Machine-learning estimates, not calculations

Calculations on P63/mmc TaS2(0001) on F-43m BeS(111)B with ML-r²SCAN+rVV10 (remark: this method failed a lab check: work of separation) yield a work of separation per unit area of 0.69 J/m².
Calculations on Pnma Pt2Ge3 (001) deposited on Fm-3m strontium fluoride (111) with ML-r²SCAN+rVV10 (remark: this method failed a lab check: work of separation) yield a work of separation per unit area of 0.43 J/m².